Estimated by a model fitted to DFT

HfSiO4 (space group I41/amd), Zr on Hf's site next to interstitial vanadium (V, which isn't a vacancy) | ML-predicted HSE06 (remark: shallow levels aren't counted) | transition level above valence band (+3/+2): 2.33 eV